Neural-network predictions for real and hypothetical materials (not first-principles results).

Q: What does ML-HSE06 give for VTaMg2O6 (R3)?
A: The ε_∞ is 4.14.

Q: What does ML-r²SCAN give for MoZrO5 (C2/c)?
A: The clamped-ion permittivity ε_∞ computed with the r2SCAN functional is 3.88.

Q: What does ML-r²SCAN give for HgAgPrCaTe4 (P2/m)?
A: The clamped-ion permittivity ε_∞ computed with the r2SCAN functional is 9.5.

Q: What does ML-r²SCAN give for Ba2YF7 (C2/c)?
A: The ε_∞ is 2.43.

Task: estimate the ML-HSE06 result for MnNiSr3O6 (R-3c).
Answer: ε_∞ 4.26

Q: What does ML-r²SCAN give for Tl6Ti2CsAs5O20 (Pnma)?
A: The clamped-ion permittivity ε_∞ computed with the r2SCAN functional is 3.93.

Q: What does ML-r2SCAN+U and HSE06 give for BiErGe2O7 (C2/m)?
A: The ε_∞ is 3.76.

Task: estimate the ML-r2SCAN and r2SCAN+rVV10 result for TlIn2F7 (Cmmm).
Answer: ε_∞ 2.64

Q: What does ML-r2SCAN+U and HSE06 give for Cs2LiVF6 (C2/m)?
A: The ε_∞ is 2.26.

Q: What does ML-r²SCAN give for Nb2SrO6 (C2/c)?
A: The clamped-ion permittivity ε_∞ computed with the r2SCAN functional is 4.53.

Task: estimate the ML-HSE06 result for V2Cu6SeS7 (R3m).
Answer: ε_∞ 6.08

Q: What does ML-r²SCAN give for SnInNaTe4 (I-4)?
A: The clamped-ion permittivity ε_∞ computed with the r2SCAN functional is 7.47.

Task: estimate the ML-r²SCAN result for Pd2Mo3Ba2O13 (P2).
Answer: ε_∞ 4.35

Task: estimate the ML-r²SCAN result for YBS3 (Pna2_1).
Answer: ε_∞ 5.83

Task: estimate the ML-r²SCAN result for Al2Ag2SnGeS8 (P-1).
Answer: clamped-ion permittivity ε_∞ computed with the r2SCAN functional 5.74

Task: estimate the ML-r2SCAN and PBEsol+U result for AlAcLi2S4 (I-42m).
Answer: ε_∞ 5.21